YMoN$_3$ in Pm, T/K = 300 by ML-r2SCAN => lattice thermal conductivity κ$_L$ for 100 nm grains 7.5 W/mK
Ga(TeO$_4$)F in P$\bar{1}$, T/K = 300 by ML-r2SCAN => lattice thermal conductivity κ$_L$ for 100 nm grains 4.4 W/mK